Compound; Symmetry; Case; Theory; Remark; Result
monoclinic ZnNaKS2; C2/c, #15; -; ML-r2SCAN+rVV10; -; mh 1.63 m_e
triclinic Mo6MgCaS8; P-1, #2; -; ML-r2SCAN+rVV10; -; me* 1.76 m_e
Zr3In on InP(110); -; -; ML-r2SCAN with HSE06 band edges; this method failed a lab check; n-type barrier height 0.26 eV
monoclinic NiBa2O4; P21/c, #14; (001) surface plane; ML-r2SCAN; -; ionization potential 3.41 eV
Y3MnRh8; R3m; (0001) surface; ML-r2SCAN; -; surface energy 1.94 J/m²
monoclinic SnCuLiS3; Cc, #9; -; ML-HSE06; -; mh 1.13 m_e
F-43m GaSb(110) on Pm-3m Sr3BiN(100); -; -; ML-r2SCAN+rVV10 with HSE06 band edges; -; valence band discontinuity ΔEv (positive if higher in the film) -0.14 eV
GaSb/Al0.4375In0.5625As interface on a (001) In0.9375Al0.0625As substrate; -; -; ML-HSE06 with spin–orbit coupling; this method failed a lab check; valence band discontinuity ΔEv (positive if higher in the first layer) 0.77 eV
rhombohedral BaSnB2O6; R-3, #148; (10-10) surface plane; ML-r2SCAN; -; ionization potential 6.60 eV
cubic Fe2ZrHf; Fm-3m, #225; (100) surface plane; ML-r2SCAN; -; surface energy 2.38 J/m²
Cs2Li3B9Br12; R-3; -; ML-r2SCAN+rVV10; -; predicted energy band gap 3.86 eV
amorphous In74Sr12Ge9Sn5 oxide; -; -; ML-r2SCAN; a learned potential made the glass; static relative permittivity εr 15.0
hexagonal AgYGe; P-62m, #189; (11-21) surface plane; ML-r2SCAN; -; adsorption energy E_ads of Cl at the r2SCAN level -2.71 eV
tetragonal Ir3Re2Eu6O22; P-4m2, #115; -; ML-HSE06; -; predicted energy band gap 0.24 eV
tetragonal Sr4CTi3O12; I4mm, #107; -; ML-r2SCAN; -; mh 1.83 m_e
a-Si-Al-Y-O-N (cation ratio Si:Al:Y = 66:22:12, N/(N+O) = 0.33); -; -; ML-r2SCAN; a learned potential made the glass; energy of formation (E_form) -2.37 eV per atom
rhombohedral ZnYPO; R-3m, #166; C incorporated on the P sublattice; ML-HSE06; further charges may be stable; acceptor level (0/-1) above Ev 0.01 eV
tetragonal ScY2As2; P4/mbm, #127; (001) surface plane; ML-r2SCAN; -; surface energy 1.13 J/m²
orthorhombic InCaAs; Cmce, #64; -; ML-r2SCAN; -; predicted energy band gap 0.00 eV
SrZrO3/La0.5Y0.5LuO3 on SrHfO3(001); -; -; an ML model of a dielectric-dependent hybrid with spin–orbit coupling; this method failed a lab check; valence band discontinuity ΔEv (positive if higher in the first layer) -0.99 eV
a-Ge–Si–As–Se–S (34 at.% Ge, 15 at.% Si, 5 at.% As, 27 at.% Se and 19 at.% S); -; -; ML-HSE06; a learned potential made the glass; predicted electronic band gap ignoring tail states 1.99 eV
a-Ge–Si–Te–Se (8 at.% Ge, 34 at.% Si, 36 at.% Te and 22 at.% Se); -; -; ML-r2SCAN+rVV10; a learned potential made the glass; formation energy relative to the pure elements -0.09 eV per atom
orthorhombic CuYSe2; Pnma, #62; Y antisite on the Cu site; ML-DD-RSH-CAM; further charges may be stable; acceptor level (0/-1) above Ev 2.49 eV
orthorhombic Sc2GeAs; Cmcm, #63; (010) surface plane; ML-RPBE; -; OH adsorption energy (RPBE) -0.51 eV
monolayer SnSe2 on Al(110); -; -; ML-r2SCAN+rVV10 with HSE06 band edges; this method failed a lab check; n-type barrier height 0.43 eV
tetragonal InMg2AgS4; I-42m, #121; Ba incorporated on the Ag sublattice; ML-HSE06; further charges may be stable; donor level (+1/0) above Ev 2.77 eV
Tc3Ti on amorphous SiO2; -; -; ML-r2SCAN; "a learned potential made the glass; this method failed a lab check"; EWF 4.08 eV
hexagonal Ru(0001) covered by cubic KMgF3(100); -; -; ML-r2SCAN+rVV10; this method failed a lab check; work of separation 0.83 J/m²
trigonal In3Te3Mo2Pd2; P-3m1, #164; -; ML-r2SCAN+rVV10; -; bulk elastic modulus 57 GPa
Sc2Ga7Si3C3N9; P3m1; -; an ML model of an optimally tuned hybrid; -; predicted energy band gap 2.75 eV
rhombohedral AlF3(10-14) covered by β′-TaRu(101); -; -; ML-r2SCAN+rVV10; this method failed a lab check; work of separation 1.30 J/m²
orthorhombic Sn4Ag; Ccce, #68; (010) surface plane; ML-RPBE; -; DFT (RPBE) adsorption energy for O* 0.80 eV